Ga0.375In0.625As/In0.4375Al0.5625As0.6875Sb0.3125 heterojunction, strained to In0.9375Al0.0625As (001) / ML-HSE06+SOC (remark: this method failed a lab check) / conduction band offset of In0.4375Al0.5625As0.6875Sb0.3125 with respect to In0.625Ga0.375As 0.78 eV
gudmundite (FeSbS), F substitutional on S, at the chemical potential limit most favorable to the defect / ML-r2SCAN with HSE06 band edges (remark: further charges may be stable) / midgap formation energy 2.10 eV
Ba3SnGe4 (Pnma) / ML-hybrid DFT (HSE06) / estimated bandgap energy 0.58 eV
ZrPt3 on SiGe(110) / ML-r2SCAN with HSE06 band edges (remark: this method failed a lab check) / n-SBH 0.71 eV
NaScB2P2H2O11 (Cm), F substitutional on O / ML-hybrid DFT (HSE06) (remark: further charges may be stable) / (+/0) level relative to the valence band maximum 5.08 eV
Ga0.5Al0.5Sb/InSb0.0625As0.9375 heterojunction, strained to GaSb (001) / ML-HSE06+SOC (remark: this method failed a lab check) / conduction band offset of InAs0.9375Sb0.0625 with respect to Al0.5Ga0.5Sb -1.31 eV
zinc cobaltite (C2) / ML-r2SCAN+U / formation energy from the elements -1.33 eV per atom
Te43Ge37As15Sb5 glass / ML-r2SCAN with HSE06's shift (remark: a learned potential made the glass; this method failed a lab check) / estimated optical band gap (Tauc) 0.43 eV